These calculated values have been blurred a little, so none is exact

formula; space group; case; theory; remark; result
monoclinic ZrHfO₄; #7; Al replacing Zr complexed with a vacant O site, alloy with ordered site occupancy; approximate hybrid DFT (HSE06); -; transition level above valence band (0/-1) 4.06 eV
hexagonal La₂O₃; -; Si replacing La complexed with a vacant O site; approximate hybrid DFT (HSE06); a level of v_O(-1) may be missing; binding energy (positive if they attract) (Si_La(-1) + v_O(-1) → Si_La–v_O(-2)) 0.78 eV
wurtzite GaN; #186; Cd replacing Ga complexed with Li replacing Ga; approximate hybrid DFT (HSE06); -; binding energy (positive if they attract) (Cd_Ga(-1) + Li_Ga(-2) → Cd_Ga–Li_Ga(-3)) -0.97 eV
AlAs; F-43m; Zn migration by the interstitial mechanism, zinc-blende, charge 0; approximate hybrid DFT (HSE06); -; migration barrier (in all three dimensions) 1 eV
orthorhombic Si₂N₂O; -; Au hopping between interstitial positions, q = -1; approximate hybrid DFT (HSE06); -; migration barrier (along [0 0 1]) 0.94 eV
alpha-Al2O3; R-3c; vacancy of O next to interstitial H; approximate hybrid DFT (HSE06); -; transition level above valence band (-1/-3) 7.88 eV
zinc-blende GaAs; F-43m; Ga on As's site next to a vacancy of As; approximate hybrid DFT (HSE06); "Ga_As–v_As can rearrange into a lower defect; v_As can rearrange into a lower defect"; binding energy (positive if they attract) (Ga_As(0) + v_As(+1) → Ga_As–v_As(+1)) 0.67 eV
alpha-quartz SiO₂; -; Ga replacing Si complexed with Mg replacing Si; approximate hybrid DFT (HSE06); Ga_Si–Mg_Si(-3) may not be converged; binding energy (positive if they attract) (Ga_Si(-1) + Mg_Si(-2) → Ga_Si–Mg_Si(-3)) -2.14 eV